Approximate values: calculated results with some random noise added.

Based on approximate HSE, the binding energy E_b (> 0 is attractive) for Fermi level at the host's own trapped hole's level for a missing O atom paired with a substitutional Ga impurity at the Zr site in monoclinic ZrO2 (P21/c) (remark: the host may rearrange around Ga_Zr(+2)) is estimated at 0.13 eV.
The table lists the approximate HSE binding energy E_b (> 0 is attractive) for B_Al[1+] + Hf_Al[1+] → (B_Al–Hf_Al)[2+] for a substitutional Hf impurity at the Al site paired with a substitutional B impurity at the Al site in AlN as about 0.0 eV.
The predicted binding energy E_b (> 0 is attractive) for Hf_Si[0] + Si_N[0] → (Hf_Si–Si_N)[0] for Si on the N site paired with a substitutional Hf impurity at the Si site in β-Si3N4 (P63/m), using approximate PBE0, is about 0.41 eV.
If you need the binding energy E_b (> 0 is attractive) for E_F at midgap for F at an interstitial site paired with a substitutional B impurity at the Ge site in zinc-blende Si0.5Ge0.5 (an ordered alloy) (remark: B_Ge–F_i(0) can rearrange into a lower defect; B_Ge–F_i can rearrange into a lower defect; F_i can rearrange into a lower defect), approximate HSE gives 0.53 eV.
Result for H at an interstitial site paired with Zn on the Ga site in monoclinic InGaZnO4 (P2/m, an ordered alloy), approximate HSE level, binding energy E_b (> 0 is attractive) for E_F at midgap: about 0.5 eV.
For Hf on Y's site next to Hf on Y's site in cubic Y2O3 (Ia-3), we find the approximate HSE binding energy E_b (> 0 is attractive) for E_F at the CBM to be -0.18 eV.
As for C on O's site next to Sr on Hf's site in HfZrO4 (Pc, an ordered alloy) (remark: the host may rearrange around C_O–Sr_Hf(+2); the host may rearrange around C_O(+4)), the binding energy E_b (> 0 is attractive) for C_O[4+] + Sr_Hf[2−] → (C_O–Sr_Hf)[2+] with approximate r²SCAN comes out at about 1.63 eV.
The approximate HSE number for the binding energy E_b (> 0 is attractive) for E_F at the CBM of H at an interstitial site paired with a substitutional Ge dopant in cubic diamond (C) is about -0.07 eV.
The entry for a tungsten divacancy in 2H-WSe2 (remark: the host may rearrange around v_W–v_W(-1)) records the approximate HSE binding energy E_b (> 0 is attractive) for v_W[1−] + v_W[0] → (v_W–v_W)[1−] as about 2.21 eV.
Approximate HSE predicts the binding energy E_b (> 0 is attractive) for Ge_Y[1+] + Si_Y[2+] + h⁺ → (Ge_Y–Si_Y)[4+] for Ge on Y's site next to Si on Y's site in cubic Y2O3 (Ia-3) (remark: the host may rearrange around Ge_Y–Si_Y(+4)) to be 0.4 eV.
Method: approximate PBE0; property: binding energy E_b (> 0 is attractive) for Al_Ga[0] + Sn_Ga[1+] → (Al_Ga–Sn_Ga)[1+]; structure: a substitutional Sn impurity at the Ga site paired with a substitutional Al impurity at the Ga site in beta-Ga2O3; value: -0.1 eV.
The approximate HSE functional places the binding energy E_b (> 0 is attractive) for v_O[2+] + v_Si[4−] → (v_O–v_Si)[2−] for a silicon–oxygen divacancy in tetragonal ZrSiO4 (I41/amd) (remark: v_O–v_Si can rearrange into a lower defect; v_Si can rearrange into a lower defect) at about 5.4 eV.
The approximate r²SCAN data give the binding energy E_b (> 0 is attractive) for Ge_Al[1+] + v_Al[0] → (Ge_Al–v_Al)[1+] for a missing Al atom paired with a substitutional Ge impurity at the Al site in AlN (remark: v_Al can rearrange into a lower defect) as 0.19 eV.
When Na at an interstitial site paired with a substitutional N impurity at the O site in quartz (SiO2) (P3221) is treated with approximate r²SCAN, the binding energy E_b (> 0 is attractive) for N_O[1−] + Na_i[1+] → (N_O–Na_i)[0] is about 0.9 eV.
Question: For a substitutional Ti impurity at the Zr site paired with a substitutional Ga impurity at the Zr site in monoclinic ZrO2 (P21/c) (remark: the host may rearrange around Ga_Zr–Ti_Zr(+2); the host may rearrange around Ga_Zr(+1)), what is the binding energy E_b (> 0 is attractive) for Ga_Zr[1+] + Ti_Zr[1+] → (Ga_Zr–Ti_Zr)[2+] in approximate HSE? Answer: 0.5 eV.
If approximate HSE is used for Hf on In's site next to interstitial F in InGaZnO4 (P2/m, an ordered alloy) (remark: Hf_In–F_i can rearrange into a lower defect; F_i can rearrange into a lower defect), the resulting binding energy E_b (> 0 is attractive) for E_F at the CBM is about 0.48 eV.
System: a substitutional C impurity at the O site paired with a substitutional C impurity at the O site in α-quartz SiO2 (remark: C_O–C_O(-2) has rearranged away from the named sites); functional: approximate PBE0; binding energy E_b (> 0 is attractive) for C_O[1−] + C_O[1−] → (C_O–C_O)[2−]: about 1.60 eV.
Based on approximate PBE0, the binding energy E_b (> 0 is attractive) for N_O[4+] + H_i[1+] → (N_O–H_i)[5+] for H at an interstitial site paired with a substitutional N impurity at the O site in monoclinic InGaZnO4 (P2/m, an ordered alloy) (remark: N_O–H_i(+5) may not be converged; N_O(+4) may not be converged) is estimated at -1.2 eV.
